# Learned estimates of DFT results for materials that may not exist (not first-principles results)

We ran ML-r2SCAN+rVV10 on non-crystalline antimony-phosphorus-sulfur (34 at.% Sb, 42 at.% P and 24 at.% S) (remark: a learned potential made the glass) and found that its per-atom formation energy is 0.0 eV/atom.
We ran ML-r2SCAN+rVV10 on non-crystalline Si-Zn-Ga-O (cation ratio Si:Zn:Ga = 63:28:9) (remark: a learned potential made the glass) and found that its per-atom formation energy is -2.6 eV/atom.